ML-DFT (r2SCAN) gives the (101̄4) Ta₃Zr₂N₄ surface in R3̄m, rhombohedral a surface energy of 2.0 J/m2.
ML-DFT (r2SCAN) gives the (213̄0) SrIr₃Sn₂ surface in P6/mmm, hexagonal a surface energy of 1.4 J/m2.
ML-DFT (r2SCAN) predicts that the (10-10) surface of YZrRe3Ir in P63mc has a surface energy of 2.5 J/m2.
ML-DFT (r2SCAN) gives the (20-21) surface of Zr2Sn in P-62m a surface energy of 1.6 J/m2.
ML-DFT (r2SCAN) predicts that the (011̄2) ordered Hf₄TiSi₀.₅Sn₀.₅C₄ surface in P3m1, trigonal has a surface energy of 1.9 J/m2.
ML-DFT (r2SCAN) predicts that the (011̄5) Ta₄Zn₃ surface in R3̄m, rhombohedral has a surface energy of 2.3 J/m2.
ML-DFT (r2SCAN) predicts that the (231) RbNa₁₁BiNb₃O₁₆ surface in P1, triclinic has a surface energy of 0.6 J/m2.
ML-r²SCAN+rVV10 gives the (111) Sr₂Au₂Bi surface in Cmmm, orthorhombic a surface energy of 0.7 J/m2.
ML-r²SCAN+rVV10 predicts that the (100) ZnI₂ surface in Ibam, orthorhombic has a surface energy of 0.1 J/m2.
ML-r²SCAN+rVV10 predicts that the (103̄) Ca₂LaAgTe₄ surface in P2/m, monoclinic has a surface energy of 0.5 J/m2.
ML-DFT (r2SCAN) gives the (112) UTaAs surface in Pnma, orthorhombic a surface energy of 1.6 J/m2.
ML-DFT (r2SCAN) gives the (110) surface of La7ScInAl7O24 in P1 a surface energy of 1.6 J/m2.